AlZn₂Co₂ in I4/mmm
functional: ML-r2SCAN meta-GGA
incompressibility: 137 GPa

Pb(111) on YVO4(100) (zircon structure)
functional: ML-r²SCAN+rVV10 with HSE06 band edges
φBn: 0.26 eV

Na3SnF7 in Cm, S on F's site
functional: ML-r²SCAN with HSE06 band edges
remark: further charges may be stable
transition level ε(+1/0) measured from the VBM: 3.41 eV

CuTaSi in P6̄2m
functional: ML-DFT (PBEsol)
shear modulus of elasticity: 100 GPa

MgH₂ (101)/PdS (101) stack
functional: ML-r²SCAN+rVV10 with HSE06 band edges
Ev(MgH₂) - Ev(PdS): -1.37 eV

BaSrGaAl in Amm2
functional: ML-r2SCAN meta-GGA
plasma energy ħω_p: 2.51 eV

CuBaAs₂O₇ in P1̄, (011̄) facet, from the bulk band edges
functional: ML-HSE06 hybrid DFT
E_vac − E_VBM: 7.97 eV

Ba2AlRuO6 in Fm-3m, Al on Ba's site
functional: ML-r²SCAN with HSE06 band edges
remark: further charges may be stable
transition level ε(+1/0) measured from the VBM: 1.83 eV

Pd₃CuAlMg₃ in P321, (011̄1) facet
functional: an ML model of the study of adsorption in HSE06+D4 (starting from r²SCAN's structures)
adsorption energy ΔE_H calculated with HSE06+D4: -0.53 eV

amorphous Mg32As30Al19W19 oxide
functional: ML-r2SCAN meta-GGA
remark: a learned potential made the glass
formation energy: -2.51 eV atom⁻¹

Th₄CN₃ in Pm3̄m, migration of the N vacancy, path: the easiest
functional: ML-r²SCAN on a learned potential's paths
migration energy: 2.66 eV

C₁₁H₁₃F₃O₇ in P1̄
functional: ML-r²SCAN+rVV10, averaged at 300 K
mean hole effective mass mh*: 17.4 m₀

SrNi2Ge2 in Cmcm, (001) surface
functional: ML-r2SCAN meta-GGA
γ_surf: 0.89 J/m²

Cu₇KS₄ in P1, (011̄) facet, from the bulk band edges
functional: ML-HSE06 hybrid DFT
E_vac − E_VBM: 4.83 eV

crystalline HfTiN₂/a-HfSiO₄ gate stack, with 7 O/nm² at the interface
functional: ML-r2SCAN meta-GGA
remark: a learned potential made the glass
unrelaxed work of separation: 3.37 J/m²

Al₇Mg₂BS₁₄ in P2₁/c
functional: ML-r²SCAN+rVV10
heat of formation: -1.22 eV atom⁻¹